Estimates, from a fitted model

For each compound: ML-estimated bulk modulus B [gigapascals]; ML-estimated average atomic volume [Å³]; ML-estimated shear modulus [gigapascals]; ML-estimated Debye temperature Θ_D [K]; ML-estimated thermal conductivity [W/m·K]
Pr2Mn4S2I4O15 = 57 17.1 24.7 270 1.41
Co4Ta2S9 = 43.7 17.3 32.6 290 3.09
NiRh3 = 243 13.2 121 460 95
V2Ru = 233 13.5 110 490 49.6
LiEu6Se8I3 = 42.0 28 18.0 180 0.87
Ba0.8Sr0.2BrF = 43.7 25 20.0 230 1.13
Ca3Er4Se9 = 53 27 27.4 230 1.95
Na0.982K0.02Al1.024Si1.979O6 = 136 10.1 85 770 6.2
ZnIrF6 = 25.9 12.7 17.5 240 2.39
Dy3FeSe6 = 63 24 27.7 230 1.22
Ni4Sn1.53Sb10.47 = 86 23 40.4 240 20.0
Zr2Sc2Be3S10 = 70 19.3 36.7 380 2.52
rhombohedral Sr3PrSb3O12 (space group R-3m, no. 166) = 139 13.8 70 450 1.77
In3Pt2 = 125 19.6 47.9 240 55
KSb10 = 25.3 33 12.2 160 5.5
In2HBr7 = 10.1 32 5.3 120 0.65